Surrogate-model predictions

Q: What does ML-r²SCAN+rVV10 give for I4/mcm CuAl2(211) on P63/mmc Zn(0001)?
A: The ideal work of separation is 1.7 J/m2.

Q: What does ML-r²SCAN+rVV10 give for ThN(100) on orthorhombic SrZrO₃(010) (remark: this method failed a lab check: work of separation)?
A: The ideal work of separation is 1.6 J/m2.

Q: What does ML-r²SCAN+rVV10 give for Cmcm Fe3Al2Si4(001) on P63/mmc Mg(0001)?
A: The ideal work of separation is 2 J/m2.

Task: estimate the ML-r²SCAN+rVV10 result for CdSnAs₂(100) on CdSiAs₂(101).
Answer: ideal work of separation 0.8 J/m2

Q: What does ML-r²SCAN+rVV10 give for I4/mcm Nb5Ge3(110) on Cmcm ZrSi(010)?
A: The ideal work of separation is 3.4 J/m2.

Task: estimate the ML-r²SCAN+rVV10 result for ZnTe(111)A on La₂GeI₂(0001).
Answer: ideal work of separation 0.2 J/m2

Task: estimate the ML-r²SCAN+rVV10 result for Ta₂Ni(110) on YTaO₄(010) (remark: this method failed a lab check: work of separation).
Answer: ideal work of separation 2.2 J/m2

Q: What does ML-r²SCAN+rVV10 give for LuPd(111) on Ag(100)?
A: The ideal work of separation is 2.3 J/m2.

Task: estimate the ML-r²SCAN+rVV10 result for Fd-3m LuRh2(110) on Fd-3m Bi2Ir2O7(110).
Answer: ideal work of separation 3.9 J/m2

Q: What does ML-r²SCAN+rVV10 give for Co₂Al₉(101) on PtSb(101̄0)?
A: The ideal work of separation is 2 J/m2.

Q: What does ML-r²SCAN+rVV10 give for R-3c Zr3O(0001) on P63/mmc CuAlO2(11-20) (remark: this method failed a lab check: work of separation)?
A: The ideal work of separation is 2.3 J/m2.

Q: What does ML-r²SCAN+rVV10 give for Hf₃Ge(110) on IrF₃(011̄2) (remark: this method failed a lab check: work of separation)?
A: The ideal work of separation is 4.1 J/m2.

Q: What does ML-r²SCAN+rVV10 give for Ir(100) on Ba₂PCl(0001) (remark: this method failed a lab check: work of separation)?
A: The ideal work of separation is 1.1 J/m2.

Task: estimate the ML-r²SCAN+rVV10 result for Fm-3m Cu(111) on Pm-3m TbMg(110).
Answer: ideal work of separation 2.7 J/m2

Q: What does ML-r²SCAN+rVV10 give for Fd-3m YIr2(100) on Pnma HfSi(210)?
A: The ideal work of separation is 3.8 J/m2.

Task: estimate the ML-r²SCAN+rVV10 result for P63/mmc Er(10-11) on Cmcm TaB(010).
Answer: ideal work of separation 4 J/m2